Estimates, from a fitted model

Columns: ML-estimated band gap energy [eV]; ML-estimated bulk modulus B [GPa]; ML-estimated ΔH_f [eV atom⁻¹]; ML-estimated highest phonon frequency [cm⁻¹]
Ba0.9Ca0.1Pr2ZnS5 (I4/mcm) 2.55 64 -2.10 368
KO8Sb3 3.49 93 -1.69 883
Sr1.98Ba0.02ZnO2Br2 3.57 50.1 -2.53 472
CoRh1.85Ga0.15O4 2.05 208 -1.15 643
magnesium zinc tungsten selenide Mg0.52Zn0.48WSe4 1.21 42.1 -0.57 339
cobalt nickel titanium oxide Co0.69Ni0.31TiO3 2.21 179 -2.49 732
magnesium aluminum nitride Mg3Al2N4 4.34 147 -1.24 803
indium aluminum arsenide In0.2Al0.8As 2.15 71 -0.53 375
calcium tin sulfide CaSnS3 1.77 57 -1.27 344
CdSnTe4Ag2 0.70 38.5 -0.23 184
potassium platinum selenide K2PtSe10 1.51 19.9 -0.45 263
gadolinium iron sulfide Gd3FeS6 1.30 73 -1.91 362
Bi3Se2Br0.6N0.4O11 3.51 57 -1.02 1061
Mn1.8Ba1.2PrV2O9 1.84 89 -2.83 881
Sn3SbAsS3 0.94 32.1 -0.35 294
vanadium tungsten chromium oxide VW0.99Cr0.01O4 1.04 208 -2.36 802
MoO1.66Se0.34 1.31 148 -1.83 700
Ge0.9TeSn0.1 0.62 35.3 -0.22 155
MoS0.5Se1.5 1.65 50 -0.83 428
tantalum rubidium thallium oxide Ta2Rb0.02Tl3.98O11 (P-1) 2.42 148 -1.74 803
zinc indium arsenide Zn3InAs3 0.78 60 -0.26 248
YNaGeO4 5.26 89 -2.78 805
K0.3Na0.7HfCu3Te4 1.64 30.8 -0.58 231
KEuSiMo2S8 1.37 36.0 -1.18 573